Estimated by a model fitted to DFT

Within ML-predicted HSE06, Cd on the Al site paired with interstitial C in θ-Al2O3 is found to have a binding energy (attraction positive) for Cd_Al(-1) + C_i(-2) → Cd_Al–C_i(-3) of -0.62 eV. Within surrogate HSE06, the Se_As-Ti_Ga complex in zinc-blende GaAs [F-43m] is found to have a binding energy (positive if they attract) (Se_As(+1) + Ti_Ga(0) → Se_As–Ti_Ga(+1)) of 0.16 eV. Within ML-predicted HSE06, N in place of one Te atom next to P in place of one Te atom in zinc-blende CdTe is found to have a binding energy associated with N_Te(-1) + P_Te(+1) → N_Te–P_Te(0) of 0.6 eV. Interstitial Be and interstitial H on neighbouring sites in zinc-blende ZnS was studied in surrogate HSE06, where its binding energy for E_F pinned at the valence band's top equals -0.78 eV.